Crystal & Functional & Remark & Work per unit area to separate the interface without relaxation [J/m2] \\
\hline
a-SiO$_2$ covered by CoTa & ML-r²SCAN & a learned potential made the glass & 1.8 \\